These calculated values have been blurred a little, so none is exact

Within approximate HSE, B on Ga's site next to B on Ga's site in wurtzite GaN in P63mc is found to have a transition level below conduction band (+1/0) of 2.53 eV.

Within approximate HSE, F on O's site next to a vacancy of Sc in cubic Sc2O3 in Ia-3 (remark: the host may rearrange around F_O–v_Sc(+1)) is found to have a transition level below conduction band (+1/-2) of 4.56 eV.

Within approximate HSE, C_O-Va_O in bixbyite In2O3 in Ia-3, no. 206 (remark: C_O–v_O(+8) may not be converged; C_O–v_O(+6) may not be converged; the host may rearrange around C_O–v_O(+8)) is found to have a transition level below conduction band (+8/+6) of 2.42 eV.

Ge on C's site next to Sn on C's site in C in Fd-3m was studied in approximate HSE (remark: Ge_C–Sn_C(+2) may not be converged; Ge_C–Sn_C(+1) may not be converged), where its transition level below conduction band (+2/+1) equals 4.94 eV.

Within approximate HSE, O_P-H_i in cubic GaP (remark: at or just beyond a band edge in HSE06) is found to have a transition level below conduction band (0/-2) of 0.02 eV.

Within approximate HSE, P on Te's site next to a vacancy of Cd in zinc-blende CdTe in F-43m (remark: the host may rearrange around P_Te–v_Cd(+1); the host may rearrange around P_Te–v_Cd(-1); P_Te–v_Cd can rearrange into a lower defect) is found to have a transition level below conduction band (+1/-1) of 0.82 eV.

Within approximate HSE, a vacancy of O next to interstitial H in HfO2 in Pca21 (remark: the atom fills the vacancy) is found to have a transition level below conduction band (+1/-1) of 1.17 eV.